Neural-network predictions (not calculations)

Calculations on the (001) surface of Zr2B (space group Cmce) with ML-DFT-r2SCAN yield a work function of 3.69 eV.